| crystal | space group | theory | resistivity ρ at 300 K [μΩ cm] |
|---|---|---|---|
| tetragonal Zn4SiP4 | P-4m2 | ML-r²SCAN | 49 |
| tetragonal Sc2RuAl | P4/mmm | ML-r²SCAN | 12.7 |
| monoclinic GaHf5N5 | C2/m | ML-r²SCAN | 42.6 |
| Mg2Cd | P63/mmc | ML-r²SCAN | 9.2 |
| orthorhombic Y3Ge2Se | Immm | ML-GGA-PBEsol | 29.6 |
| Ca2NbB6 | P6/mmm | ML-r²SCAN | 22.3 |
| cubic CaY5O8 | F-43m | ML-r²SCAN | 71 |
| orthorhombic Sr2BaPt2 | Immm | ML-r²SCAN | 26.8 |
| hexagonal Ta2CP | P63/mmc | ML-r²SCAN | 16.8 |
| U2CdP | P63/mmc | ML-r²SCAN | 86 |
| Hf12C8As5 | P-6m2 | ML-r²SCAN | 26.8 |
| monoclinic SrFeCo6Sn3Pd2 | C2/m | ML-r²SCAN | 31.1 |